Machine-learning estimates for known or invented materials:

We ran ML-HSE06 on ZnIn2HfN4 (Pmn2_1) and found that its electronic permittivity is 5.91.

When Sb10Se6S9 (C2) is calculated with ML-r2SCAN, the electronic permittivity by r2SCAN is 13.1.

When Ge3As2O9 (P6_3/m) is calculated with ML-r2SCAN, the electronic permittivity is 3.13.

When K2Hg3Ge2Se8 (Aea2) is calculated with ML-r2SCAN, the electronic permittivity by r2SCAN is 6.17.

When La2AlAs3 (C2/c) is calculated with ML-r2SCAN, the electronic permittivity by r2SCAN is 12.9.

We ran ML-r2SCAN on MgSnTeO6 (P312) and found that its electronic permittivity is 3.56.

We ran ML-r2SCAN on lithium zinc orthosilicate (I-42m) and found that its electronic permittivity is 2.94.

We ran ML-r2SCAN on GdCuO2 (P6_3/mmc) and found that its electronic permittivity by r2SCAN is 4.72.

We ran ML-r2SCAN+U and HSE06 on ZnMnGeO4 (Cmcm) and found that its electronic permittivity is 3.61.

We ran ML-r2SCAN on ZnAlPS (Pca2_1) and found that its electronic permittivity by r2SCAN is 6.36.

We ran ML-r2SCANh on LuCuO2 (R-3m) and found that its electronic permittivity is 4.38.

When LiH2As3O9 (C2/c) is calculated with ML-r2SCAN, the electronic permittivity by r2SCAN is 2.87.